{"compound": "Ti3Sn2Te8S3", "space_group": "#164", "method": "ML-HSE06 hybrid DFT", "estimated energy gap [eV]": 0.00}
{"compound": "C4H5O2N3", "space_group": "#4", "method": "ML-HSE06 hybrid DFT", "estimated energy gap [eV]": 4.69}
{"compound": "BaErAgS3", "space_group": "#12", "method": "ML-r2SCAN meta-GGA", "effective mass of holes [mₑ]": 0.68}
{"compound": "P2_1/m Ta2Se3(10-1)/Pm-3m ScAl3(100) interface", "method": "ML-r²SCAN+rVV10", "remark": "this method failed a lab check", "work per unit area to separate the interface into two free surfaces [J m-2]": 0.96}
{"compound": "(11-21) Mg3BaSe4 surface", "space_group": "#156", "method": "ML-r2SCAN meta-GGA", "surface formation energy [J m-2]": 0.45}
{"compound": "ordered In0.5Al0.5N", "space_group": "#33", "system": "Mg_{In}", "method": "an ML model of the study of a defect (r²SCAN, against HSE06's band edges)", "remark": "further charges may be stable", "energy of formation of the defect with the Fermi energy at the gap centre, in the growth limit that favours it [eV]": 1.03}
{"compound": "NaCuSbGeTe3", "space_group": "#186", "method": "ML-HSEsol", "estimated energy gap [eV]": 0.60}
{"compound": "BaLaHg2O6", "space_group": "#123", "system": "interchange of one Ba atom and one La atom, charge: 0", "method": "ML-r²SCAN+U", "antisite pair formation energy (nearby sites) [eV]": 0.43}
{"compound": "Al3Cd2GaSi2P8", "space_group": "#4", "system": "T/K = 300", "method": "ML-r²SCAN+rVV10", "lattice thermal conductivity κ_pure of isotopically pure material [W m-1 K-1]": 16.1}
{"compound": "Na5LiCl6", "space_group": "#12", "method": "ML-GW (G0W0 from r²SCAN)", "estimated energy gap [eV]": 8.86}
{"compound": "Ti3VN4", "space_group": "Pm-3m", "system": "(211) surface", "method": "ML-GGA-PBEsol", "surface formation energy [J m-2]": 2.43}
{"compound": "amorphous Sb58Y36Ti6 oxide", "method": "an ML model of a learned potential", "mass density [g/cm3]": 4.74}
{"compound": "Au", "space_group": "#225", "system": "isolated Cr solute atom", "method": "ML-r2SCAN meta-GGA", "solution energy relative to the elemental solute [eV]": -0.25}
{"compound": "amorphous Si31Al23Sr23Zr23 oxynitride with 7% N", "method": "ML-r2SCAN meta-GGA", "remark": "a learned potential made the glass", "static dielectric constant ε_0": 10.8}
{"compound": "hafnium titanium aluminum oxide glass (Hf0.85Ti0.12Al0.03O1.985)", "method": "ML-r²SCAN+rVV10", "remark": "a learned potential made the glass", "Young's modulus [GPa]": 148}
{"compound": "amorphous As22Sb12Se66", "method": "ML-r²SCAN+rVV10", "remark": "a learned potential made the glass", "formation energy per atom (E_form) [eV per atom]": -0.06}
{"compound": "Ba3La9Zn33In11", "space_group": "#71", "method": "ML-r2SCAN meta-GGA", "remark": "without LO-TO splitting", "highest phonon wavenumber at q = 0 (without LO–TO splitting) [cm⁻¹]": 212}
{"compound": "(01-12) TlLaTeS surface", "space_group": "#166", "system": "from the bulk band edges", "method": "ML-r²SCAN+rVV10", "ionization potential (IP) [eV]": 4.62}
{"compound": "(01-11) Ba2GaNbO6 surface", "space_group": "#164", "method": "ML-r2SCAN meta-GGA", "ionization potential (IP) [eV]": 4.77}
{"compound": "amorphous Al0.7P0.3O1.8 on InAlAs2", "method": "ML-r²SCAN with hybrid band edges", "remark": "a learned potential made the glass; this method failed a lab check", "CBO (insulator relative to the semiconductor) [eV]": 2.74}
{"compound": "YbNi5Si3", "space_group": "#62", "method": "ML-r2SCAN meta-GGA", "Drude plasma energy ħΩ_p [eV]": 2.34}
{"compound": "amorphous Si59Al41 oxynitride with 42% N", "method": "ML-r²SCAN with HSE06's shift", "remark": "a learned potential made the glass; this method failed a lab check", "estimated optical band gap (Tauc) [eV]": 5.24}
{"compound": "AsOF3", "space_group": "#139", "method": "ML-r²SCAN+rVV10", "compression modulus [GPa]": 31.9}
{"compound": "O in Ag at 800 K", "method": "ML-r2SCAN meta-GGA", "free energy of grain boundary segregation [eV]": -0.33}